# Properties predicted by machine learning for materials that may not exist (not calculations)

ML-r²SCAN run on ordered Hf₀.₇₅Ti₀.₂₅Al₂ (R3m) finished: plasma energy = 1.94 eV
ML-r²SCAN run on Al₅TaTi₆ (Immm) finished: plasma energy = 1.98 eV
ML-r2SCAN+rVV10 run on Au₂BiInSn (C2/m) finished: plasma energy = 5.48 eV
ML-r²SCAN run on Ca₂InNRu (P4/mmm) finished: plasma energy = 4.71 eV
ML-r²SCAN run on CaRhRu2 (Cmcm) finished: plasma energy = 4.32 eV
ML-r2SCAN+U run on IrO₅V (C2/c) finished: plasma energy = 1.14 eV
ML-r²SCAN run on SnPd2Cu9 (I41/amd) finished: plasma energy = 5.47 eV
ML-r2SCAN+rVV10 run on americium oxychloride (AmOCl) (P4/nmm) finished: plasma energy = 0.43 eV
ML-r²SCAN run on FeSb₄ (C2/c) finished: plasma energy = 1.02 eV
ML-r²SCAN run on Au₃Fe₁₂In₂Ru₄V₅ (F4̄3m) finished: plasma energy = 2.56 eV
ML-r2SCAN+rVV10, from the Fermi surface run on Cu₅Rb₃Se₅ (Imm2) finished: average plasma frequency = 1.87 eV
ML-r²SCAN run on Ga₁₂IrRh₉S₂Y₆ (Imm2) finished: plasma energy = 2.99 eV